# Machine-learning estimates for real and hypothetical materials (not calculations)

With ML-r²SCAN with HSE06 band edges, we obtain for a C vacancy in germanium carbide (space group P3m1, trigonal) (remark: further charges may be stable) a transition level ε(0/1−) measured down from the CBM of 0.37 eV.